Machine-learning estimates (not first-principles results).

| compound | method | electron barrier [eV] |
|---|---|---|
| Sc(0001) on Sr-ended SrHfO3(010) (orthorhombic perovskite structure) | ML-r2SCAN+rVV10 with HSE06 band edges | 1.0 |
| CuAu(101) on Zr-ended SrZrO3(101) (orthorhombic perovskite type) | ML-r2SCAN+rVV10 with HSE06 band edges | 2.3 |
| Ir(111) on BaSO4(001) (baryte type) | ML-r2SCAN+rVV10 with HSE06 band edges | 4.8 |
| Cu(111) on NaTaO3(120) (orthorhombic perovskite structure) | ML-r2SCAN+rVV10 with HSE06 band edges | 0.2 |
| Tl(0001) on Sn-ended SrSnO3(010) (orthorhombic perovskite type) | ML-r2SCAN+rVV10 with HSE06 band edges | 0.7 |
| Al(001) on LiGaO2(010) (β-NaFeO2 structure) | ML-r2SCAN+rVV10 with HSE06 band edges | 0.7 |
| Pt(001) on Ca-ended CaZrO3(010) (orthorhombic perovskite type) | ML-r2SCAN+rVV10 with HSE06 band edges | 2.5 |
| CuZn(110) on Li3PO4(010) (lithiophosphate type) | ML-r2SCAN+rVV10 with HSE06 band edges | 4.5 |
| Ga(010) on NaTaO3(120) (orthorhombic perovskite type) | ML-r2SCAN+rVV10 with HSE06 band edges | 0.0 |
| Pd(111) on YVO4(100) (zircon type) | ML-r2SCAN+rVV10 with HSE06 band edges | 0.8 |
| Cd(0001) on NaTaO3(010) (orthorhombic perovskite type) | ML-r2SCAN+rVV10 with HSE06 band edges | 0.5 |
| Tl(0001) on LiYF4(101) (scheelite type) | ML-r2SCAN+rVV10 with HSE06 band edges | 3.5 |